# Estimates from a network trained on simulations for known or invented materials (not simulated directly)

1. In<sub>0.9375</sub>Ga<sub>0.0625</sub>As<sub>0.375</sub>P<sub>0.625</sub>/In<sub>0.6875</sub>Ga<sub>0.3125</sub>As<sub>0.625</sub>Sb<sub>0.375</sub> interface grown on InP(110): ML-HSE06+SOC (remark: this method failed a lab check) conduction-band edge of In<sub>0.6875</sub>Ga<sub>0.3125</sub>As<sub>0.625</sub>Sb<sub>0.375</sub> above that of In<sub>0.9375</sub>Ga<sub>0.0625</sub>As<sub>0.375</sub>P<sub>0.625</sub> 0.01 eV
2. InP/In<sub>0.625</sub>Al<sub>0.375</sub>As interface grown on GaSb(001): ML-HSE06+SOC (remark: this method failed a lab check) conduction-band edge of In<sub>0.625</sub>Al<sub>0.375</sub>As above that of InP 0.01 eV
3. In<sub>0.1875</sub>Ga<sub>0.8125</sub>As<sub>0.3125</sub>Sb<sub>0.6875</sub>/In<sub>0.3125</sub>Al<sub>0.6875</sub>Sb interface grown on InP(001): ML-HSE06+SOC (remark: this method failed a lab check) conduction-band edge of In<sub>0.3125</sub>Al<sub>0.6875</sub>Sb above that of In<sub>0.1875</sub>Ga<sub>0.8125</sub>As<sub>0.3125</sub>Sb<sub>0.6875</sub> 0.32 eV
4. In<sub>0.5</sub>Ga<sub>0.5</sub>P/Zn<sub>0.4375</sub>Cd<sub>0.5625</sub>S interface grown on GaAs<sub>0.5</sub>P<sub>0.5</sub>(110): ML-HSE06+SOC (remark: this method failed a lab check) conduction-band edge of Zn<sub>0.4375</sub>Cd<sub>0.5625</sub>S above that of In<sub>0.5</sub>Ga<sub>0.5</sub>P -0.39 eV
5. In0.1875Al0.8125As0.6875P0.3125/In0.9375Al0.0625As0.1875P0.8125 on GaAs(001): ML-HSE06+SOC (remark: this method failed a lab check) conduction-band edge of In<sub>0.9375</sub>Al<sub>0.0625</sub>As<sub>0.1875</sub>P<sub>0.8125</sub> above that of In<sub>0.1875</sub>Al<sub>0.8125</sub>As<sub>0.6875</sub>P<sub>0.3125</sub> -0.30 eV
6. GaAs<sub>0.5</sub>Sb<sub>0.5</sub>/InAs<sub>0.5625</sub>Sb<sub>0.4375</sub> interface grown on GaSb(001): ML-HSE06+SOC (remark: this method failed a lab check) conduction-band edge of InAs<sub>0.5625</sub>Sb<sub>0.4375</sub> above that of GaAs<sub>0.5</sub>Sb<sub>0.5</sub> -0.23 eV
7. In<sub>0.0625</sub>Al<sub>0.375</sub>Ga<sub>0.5625</sub>As/Al<sub>0.125</sub>Ga<sub>0.875</sub>As<sub>0.8125</sub>Sb<sub>0.1875</sub> interface grown on InP(001): ML-HSE06+SOC (remark: this method failed a lab check) conduction-band edge of Al<sub>0.125</sub>Ga<sub>0.875</sub>As<sub>0.8125</sub>Sb<sub>0.1875</sub> above that of In<sub>0.0625</sub>Al<sub>0.375</sub>Ga<sub>0.5625</sub>As -0.18 eV
8. Mg0.25Zn0.75O/GaN on GaN(0001): ML-HSE06+SOC (remark: this method failed a lab check) conduction-band edge of GaN above that of Mg<sub>0.25</sub>Zn<sub>0.75</sub>O 0.01 eV
9. In<sub>0.125</sub>Ga<sub>0.875</sub>As/In<sub>0.125</sub>Al<sub>0.625</sub>Ga<sub>0.25</sub>As<sub>0.5</sub>Sb<sub>0.5</sub> interface grown on InP(001): ML-HSE06+SOC (remark: this method failed a lab check) conduction-band edge of In<sub>0.125</sub>Al<sub>0.625</sub>Ga<sub>0.25</sub>As<sub>0.5</sub>Sb<sub>0.5</sub> above that of In<sub>0.125</sub>Ga<sub>0.875</sub>As 0.89 eV
10. Al<sub>0.125</sub>Ga<sub>0.875</sub>Sb/Al<sub>0.875</sub>Ga<sub>0.125</sub>As<sub>0.3125</sub>Sb<sub>0.6875</sub> interface grown on GaAs(001): ML-HSE06+SOC (remark: this method failed a lab check) conduction-band edge of Al<sub>0.875</sub>Ga<sub>0.125</sub>As<sub>0.3125</sub>Sb<sub>0.6875</sub> above that of Al<sub>0.125</sub>Ga<sub>0.875</sub>Sb -0.14 eV
11. Ge/In<sub>0.5</sub>Al<sub>0.25</sub>Ga<sub>0.25</sub>As interface grown on InP(001): ML-HSE06+SOC (remark: this method failed a lab check) conduction-band edge of In<sub>0.5</sub>Al<sub>0.25</sub>Ga<sub>0.25</sub>As above that of Ge 0.11 eV
12. Si<sub>0.59375</sub>Ge<sub>0.40625</sub>/Si<sub>0.53125</sub>Ge<sub>0.46875</sub> interface grown on Si<sub>0.375</sub>Ge<sub>0.625</sub>(001): ML-HSE06+SOC (remark: this method failed a lab check) conduction-band edge of Si<sub>0.53125</sub>Ge<sub>0.46875</sub> above that of Si<sub>0.59375</sub>Ge<sub>0.40625</sub> 0.06 eV
13. In<sub>0.25</sub>Al<sub>0.5625</sub>Ga<sub>0.1875</sub>As/CdTe interface grown on InP(001): ML-HSE06+SOC (remark: this method failed a lab check) conduction-band edge of CdTe above that of In<sub>0.25</sub>Al<sub>0.5625</sub>Ga<sub>0.1875</sub>As -0.01 eV
14. GaSb/In<sub>0.25</sub>Al<sub>0.75</sub>P interface grown on In<sub>0.375</sub>Ga<sub>0.625</sub>P(001): ML-HSE06+SOC (remark: this method failed a lab check) conduction-band edge of In<sub>0.25</sub>Al<sub>0.75</sub>P above that of GaSb -0.13 eV
15. Al0.3125Ga0.6875As/AlAs0.25P0.75 on GaAs(001): ML-HSE06+SOC (remark: this method failed a lab check) conduction-band edge of AlAs<sub>0.25</sub>P<sub>0.75</sub> above that of Al<sub>0.3125</sub>Ga<sub>0.6875</sub>As -0.49 eV
16. Hg<sub>0.6875</sub>Mg<sub>0.3125</sub>Te/Zn<sub>0.375</sub>Cd<sub>0.25</sub>Mg<sub>0.375</sub>Se interface grown on In<sub>0.25</sub>Ga<sub>0.75</sub>As(001): ML-HSE06+SOC (remark: this method failed a lab check) conduction-band edge of Zn<sub>0.375</sub>Cd<sub>0.25</sub>Mg<sub>0.375</sub>Se above that of Hg<sub>0.6875</sub>Mg<sub>0.3125</sub>Te 0.52 eV